Approximate values: calculated results with some random noise added.

The value we adopt for the approximate DFT-r2SCAN metastable (0/−1) acceptor level above the valence band of a vacancy of Sc next to interstitial H in cubic Sc2O3 (Ia-3) is 0.54 eV.
The approximate DFT-r2SCAN metastable (0/−1) acceptor level above the valence band for B on Al's site next to B on Al's site in wurtzite AlN (P63mc) is about 4.94 eV.
Next is the H(i)-Ti(Hf) associate in ferroelectric orthorhombic hafnia, where approximate DFT-r2SCAN puts the metastable (−4/−5) transition level above the valence band at 5.4 eV.
The approximate DFT-HSE06 value of the metastable (+8/+7) transition level above the valence band for the C(O)-C(O) associate in HfO2 (hafnia) (Pca21) (remark: the host may rearrange around C_O–C_O(+8); C_O–C_O(+8) may not be converged; a level of C_O–C_O may be missing) is about 2.18 eV.
In the approximate DFT-r2SCAN description of Cl on Se's site next to a vacancy of Se in zinc-blende ZnSe (F-43m) (remark: the host may rearrange around Cl_Se–v_Se(+1); the host may rearrange around Cl_Se–v_Se(0)), the metastable (+1/0) donor level above the valence band is 1.3 eV.
If approximate DFT-r2SCAN is used for F on O's site next to F on O's site in cubic Y2O3 (Ia-3), the resulting metastable (+1/0) donor level above the valence band is about 3.7 eV.
The metastable (+2/+1) double donor level above the valence band obtained with approximate DFT-r2SCAN for N on O's site next to Ta on Hf's site in HfZrO4 (Pc, an ordered alloy) is about 0.71 eV.
System: C on Ga's site next to P on N's site in wurtzite GaN (P63mc) (remark: C_Ga–P_N(+5) may not be converged; C_Ga–P_N can rearrange into a lower defect); functional: approximate DFT-r2SCAN; metastable (+5/+4) transition level above the valence band: 0.28 eV.
With exchange and correlation described by approximate DFT-r2SCAN, the metastable (+1/0) donor level above the valence band for the H(i)-Si(Y) associate in cubic yttria is about 1.77 eV.
In approximate DFT-r2SCAN, the metastable (+5/+4) transition level above the valence band associated with Be on Ga's site next to P on N's site in wurtzite GaN (P63mc) (remark: Be_Ga–P_N(+5) can rearrange into a lower defect; Be_Ga–P_N(+5) has rearranged away from the named sites; Be_Ga–P_N(+5) may not be converged; Be_Ga–P_N can rearrange into a lower defect) is about -0.37 eV.
The predicted metastable (−3/−4) transition level above the valence band for the V(Si)-S(O) associate in alpha-quartz silicon dioxide (P3221) (remark: S_O–v_Si(-4) may not be converged), using approximate DFT-r2SCAN, is 5.82 eV.
[approximate DFT-r2SCAN] The metastable (−1/−2) double acceptor level above the valence band for the O(i)-Y(Al) associate in alpha-aluminum oxide (remark: Y_Al–O_i(-2) is lower with its parts further apart) is about 3.18 eV.
The short answer is that the approximate DFT-HSE06 metastable (−1/−2) double acceptor level above the valence band for P on In's site next to P on In's site in zinc-blende InP (F-43m) is 0.38 eV.
For the metastable (+8/+7) transition level above the valence band for the H(i)-N(O) associate in anatase titania (I41/amd) (remark: the host may rearrange around N_O–H_i(+8); N_O–H_i(+8) may not be converged), the approximate DFT-HSE06 value is about 1.87 eV.
